film of tetragonal Sn (100) on monoclinic As2Te3 (100)
functional: ML-r2SCAN+rVV10
closest atomic contact across the interface: 3.00 Å

film of cubic Ta3Al2C (110) on cubic InP (110)
functional: ML-r2SCAN+rVV10
closest atomic contact across the interface: 2.34 Å

film of C15 ZrW2 (111) on orthorhombic MoO3 (100)
functional: ML-r2SCAN+rVV10
closest atomic contact across the interface: 1.99 Å

film of orthorhombic HfSi2 (021) on hexagonal MoS2 (0001)
functional: ML-r2SCAN+rVV10
closest atomic contact across the interface: 2.72 Å

film of TiO2 (110) [P42/mnm] on fluorite-type RaF2 (110)
functional: ML-r2SCAN+rVV10
closest atomic contact across the interface: 1.86 Å

film of hexagonal Ti2AlC (0001) on tetragonal Bi2O2Te (112)
functional: ML-r2SCAN+rVV10
closest atomic contact across the interface: 2.02 Å

film of NiAs-type RhTe (10-10) on cubic SrS (100), coincidence cell 2
functional: ML-r2SCAN+rVV10
closest atomic contact across the interface: 3.37 Å

film of hexagonal YGa2 (11-20) on SiO2 (001) [P41212]
functional: ML-r2SCAN+rVV10
closest atomic contact across the interface: 2.01 Å

R-3m CsICl2(0001) on R-3m NaLuS2(10-14), fit 2
functional: ML-r2SCAN+rVV10
closest atomic contact across the interface: 2.83 Å

film of cubic CoSi2 (111) on tetragonal BaS3 (001)
functional: ML-r2SCAN+rVV10
closest atomic contact across the interface: 2.15 Å

Pnma MgB4(100) on P63/mmc Hf(10-10)
functional: ML-r2SCAN+rVV10
closest atomic contact across the interface: 2.36 Å

Pmc21 AlGaN2(100) [wurtzite (11-20)] on Fm-3m TaN(100), fit 2
functional: ML-r2SCAN+rVV10
closest atomic contact across the interface: 2.01 Å